Estimates for ideal, clean interfaces

compound	method	ideal work of separation [J m⁻²]
R-3m Y2C(0001) on Pm-3n Nb3Pt(111)	estimated r²SCAN+rVV10	2.91
rhombohedral ZnSnF$_{6}$(01-12) with a hexagonal AlN(11-20) overlayer	estimated r²SCAN+rVV10	2.38